Surrogate-model predictions

With ML-r2SCAN+rVV10, we obtain for Na2Te (111) [Fm-3m]/AgAlTe2 (110) [I-42d] a work of separation of 0.27 J/m².
Calculations on HfMo2 (110) [Fd-3m]/Rb3AuO (110) [Pm-3m] with ML-r2SCAN+rVV10 (remark: this method failed a lab check: work of separation) yield a work of separation of 1.93 J/m².
Calculations on R-3c Ga2O3(10-11) on Pna21 BeSiN2(010) with ML-r2SCAN+rVV10 yield a work of separation of 2.34 J/m².
With ML-r2SCAN+rVV10, we obtain for I41/amd Mo2N(101) on Fm-3m Xe(110) (remark: this method failed a lab check: work of separation) a work of separation of 0.33 J/m².
With ML-r2SCAN+rVV10, we obtain for PdS (110) [P42/m]/RuSi (110) [P213] a work of separation of 2.11 J/m².
Calculations on I41md NbAs(103) on R-3m NaHF2(01-12) with ML-r2SCAN+rVV10 (remark: this method failed a lab check: work of separation) yield a work of separation of 0.51 J/m².
Calculations on Ti2N (110) [P42/mnm]/SrF2 (111) [Fm-3m] with ML-r2SCAN+rVV10 (remark: this method failed a lab check: work of separation) yield a work of separation of 1.1 J/m².
With ML-r2SCAN+rVV10, we obtain for K2S3 (010) [Cmc21]/Zr3GeO8 (001) [I-42m] a work of separation of 0.64 J/m².
Calculations on Li2S (111) [Fm-3m]/BaZrN2 (001) [P4/nmm] with ML-r2SCAN+rVV10 yield a work of separation of 0.71 J/m².
With ML-r2SCAN+rVV10, we obtain for TiC (100) [Fm-3m]/CaCl2 (100) [Pnnm] (remark: this method failed a lab check: work of separation) a work of separation of 0.23 J/m².
Calculations on Fm-3m NaF(100) on Fm-3m NaCl(100) with ML-r2SCAN+rVV10 yield a work of separation of 0.26 J/m².
Calculations on Sc (0001) in contact with AlPO4 (10−12) (berlinite type) with ML-r2SCAN+rVV10 (remark: this method failed a lab check: a work of adhesion's change between two substrates) yield a work of separation of 2.09 J/m².
With ML-r2SCAN+rVV10, we obtain for PdTe (0001) [P63/mmc]/Ni3Ge (100) [Pm-3m] a work of separation of 3.28 J/m².
With ML-r2SCAN+rVV10, we obtain for Pm-3m TiRe(110) on P-62m Pd2Si(10-10) a work of separation of 4.52 J/m².
Calculations on FeNi3 (111) [Pm-3m]/Ba2TiSi2O8 (100) [P4bm] with ML-r2SCAN+rVV10 (remark: this method failed a lab check: work of separation) yield a work of separation of 1.01 J/m².
With ML-r2SCAN+rVV10, we obtain for Ni (001) in contact with YVO4 (100) (zircon type) (remark: this method failed a lab check: a work of adhesion's change between two substrates) a work of separation of 1.21 J/m².